Surrogate-model predictions

| compound | method | remark | work of separation [J/m²] |
|---|---|---|---|
| MgI2 (0001) (P-3m1) covered by BaTiF6 (11-20) (R-3m) | ML-estimated r2SCAN+rVV10 | - | 0.17 |
| Fd-3m ZrW2(100) on R-3c LaCuO3(10-14) | ML-estimated r2SCAN+rVV10 | - | 5.34 |
| Cmcm BaPd(010) on P63/mmc Ti2GaN(10-11) | ML-estimated r2SCAN+rVV10 | - | 1.33 |
| YCo5 (10-10) (P6/mmm) covered by Co (0001) (P63/mmc) | ML-estimated r2SCAN+rVV10 | - | 3.65 |
| Cu2MgSiSe4 (010) (Pmn21) covered by Mg (10-10) (P63/mmc) | ML-estimated r2SCAN+rVV10 | this method failed a lab check: work of separation | 0.72 |
| CaAg (010) (Cmcm) covered by LaPb3 (110) (Pm-3m) | ML-estimated r2SCAN+rVV10 | - | 1.56 |
| CrO2 (110) (P42/mnm) covered by IrSi (101) (Pnma) | ML-estimated r2SCAN+rVV10 | - | 1.93 |
| Mg2Sn (110) (Fm-3m) covered by SnO2 (110) (P42/mnm) | ML-estimated r2SCAN+rVV10 | - | 2.05 |